Machine-learning estimates, not calculations

At the ML-predicted r²SCAN+rVV10 level, Im-3m Nb(100) on R-3m Ba2PCl(10-14) (remark: this method failed a lab check: work of separation) shows a work of interfacial separation of 1.47 J/m².
At the ML-predicted r²SCAN+rVV10 level, TiN (100) [Fm-3m] on MnGa (001) [P4/mmm] shows a work of interfacial separation of 2.5 J/m².
According to ML-predicted r²SCAN+rVV10, AlB2 (0001) [P6/mmm] on Si (100) [Fd-3m] (remark: this method failed a lab check: work of separation) has a work of interfacial separation of 2.33 J/m².
At the ML-predicted r²SCAN+rVV10 level, Ir3Ge7 (110) [Im-3m] on LaP (100) [Fm-3m] (remark: this method failed a lab check: work of separation) shows a work of interfacial separation of 1.53 J/m².
According to ML-predicted r²SCAN+rVV10, P63/mmc Re(0001) on Pm-3m Ti3AlN(110) has a work of interfacial separation of 4.68 J/m².
According to ML-predicted r²SCAN+rVV10, CoGa3 (111) [P4_2/mnm] on TmTl (111) [Pm-3m] has a work of interfacial separation of 2.46 J/m².
At the ML-predicted r²SCAN+rVV10 level, P4/mmm MnPt(110) on Ibam Ba2ZnBi2(110) (remark: this method failed a lab check: work of separation) shows a work of interfacial separation of 1.4 J/m².
At the ML-predicted r²SCAN+rVV10 level, LuNbO4 (010) [C2/c] on Li3As (0001) [P6_3/mmc] shows a work of interfacial separation of 0.66 J/m².